Estimated by a model fitted to DFT

polar orthorhombic HfO2 (space group Pca21), Sc substituting for Hf beside Ba in place of one Hf atom; ML-estimated HSE06; binding energy with pair and constituents neutral 0.84 eV
alpha-Al2O3, Li on Al's site next to Zn on Al's site; estimated HSE06; neutral binding energy 0.54 eV
HfZrO4 (space group Pc), nearest-neighbor pair of a vacant Zr site and a Ta atom occupying a Zr site, an ordered alloy; ML-predicted HSE06 (remark: shallow levels aren't counted); -1/-3 ionization level above the VBM 1.79 eV